Crystal; Symmetry; Theory; Vibrational free energy at 100 K [meV per atom]
CdMgSe2; Pmc21; ML-DFT (r2SCAN); 22
Ba3YPtRuO9; No. 12; ML-DFT (r2SCAN); 52
Cs2Mo5O16; No. 15; ML-DFT (r2SCAN); 66
Mg3Co2N2O3; No. 2; ML-DFT (r2SCAN); 69
ThTe3 (thorium tritelluride); No. 11; ML-r2SCAN+rVV10; 8
Ra3Sr3As4P2; No. 189; ML-r2SCAN+rVV10; 14
Cu(HTeO3)2; No. 14; ML-r2SCAN+rVV10; 104
LiNp3Al4Ge2S12; No. 43; ML-DFT (r2SCAN); 38
SrCu8As2P2; No. 87; ML-DFT (r2SCAN); 24
CaAuGa; No. 216; ML-r2SCAN+rVV10; 14
Cr5Fe5SiGe3Bi3C; P63/mcm; ML-DFT (r2SCAN); 33
RhSCl; No. 12; ML-r2SCAN+rVV10; 42
Pt3F8; No. 14; ML-r2SCAN+rVV10; 49
NiSnF6; R-3; ML-r2SCAN+U; 52
AlSnO3; No. 162; ML-DFT (r2SCAN); 76
MgZnAs4S4O4; No. 149; ML-DFT (r2SCAN); 46
BF3; Pnma; ML-r2SCAN+rVV10; 90
VHg2O4; No. 57; ML-r2SCAN+U; 53
AlMnO3; Pnma; ML-r2SCAN+U; 79
AgWScS4; No. 74; ML-DFT (r2SCAN); 35
LaSb2; Fd-3m; ML-DFT (r2SCAN); 9
K4Ag2TeO6; No. 14; ML-DFT (r2SCAN); 44
Ca3Ta2O7; P-3m1; ML-DFT (r2SCAN); 57
Cu3Sb2Te3; Pmmn; ML-DFT (r2SCAN); 13